Br6MoTl2 (I4/m) / ML-r2SCAN+U+rVV10 shifted to the HSE06 gap / refractive-index anisotropy at 589 nm 0.3
LuAg2ScO4 (P-3m1) / ML-r2SCAN shifted to the HSE06 gap / refractive-index anisotropy at 589 nm 0.09
Cs2HIO (P2_1/m) / ML-r2SCAN+rVV10 shifted to the HSE06 gap / refractive-index anisotropy at 589 nm 0.017
As2Ba5OSe (P4/mmm) / ML-r2SCAN+rVV10 shifted to the HSE06 gap / refractive-index anisotropy at 589 nm 0.13
BaF6Ge (R-3m) / ML-r2SCAN shifted to the HSE06 gap / refractive-index anisotropy at 589 nm 0.014
SbN (P3m1) / ML-r2SCAN+rVV10 shifted to the HSE06 gap / refractive-index anisotropy at 589 nm 0.5
Cs2I4Zn (Pbcn) / ML-r2SCAN+rVV10 shifted to the HSE06 gap / refractive-index anisotropy at 589 nm 0.019
Ge22H34ZnN6O12 (P-1) / ML-r2SCAN+rVV10 shifted to the HSE06 gap / refractive-index anisotropy at 589 nm 0.10
H16N4O2Se36 (P-1) / ML-r2SCAN+rVV10 shifted to the HSE06 gap / refractive-index anisotropy at 589 nm 0.6
FO2RbTe (P2_1/m) / ML-r2SCAN+rVV10 shifted to the HSE06 gap / refractive-index anisotropy at 589 nm 0.21
BaCaO8S2 (R-3) / ML-r2SCAN shifted to the HSE06 gap / refractive-index anisotropy at 589 nm 0.016
AlSe2SiTe (R-3m) / ML-r2SCAN shifted to the HSE06 gap / refractive-index anisotropy at 589 nm 0.5